Estimated by a model fitted to DFT

We ran estimated HSE06 on the oxygen–lutetium complex (O_i–Lu_Hf) in monoclinic hafnia (remark: shallow levels aren't counted) and found that its charge-state transition level (+1/0) referenced to the VBM is 1.19 eV.
When the strontium–calcium complex (Sr_Al–Ca_Al) in α-aluminum oxide is calculated with ML-predicted HSE06 (remark: shallow levels aren't counted), the charge-state transition level (0/-1) referenced to the VBM is 1.39 eV.
When Al on C's site next to interstitial Cr in C (Fd-3m) is calculated with ML-estimated HSE06 (remark: shallow levels aren't counted), the charge-state transition level (+1/0) referenced to the VBM is 3.06 eV.
We ran ML-predicted HSE06 on the potassium–vacancy complex (K_i–V_Si) in low quartz (silicon dioxide) (remark: shallow levels aren't counted) and found that its charge-state transition level (-1/-2) referenced to the VBM is 4.85 eV.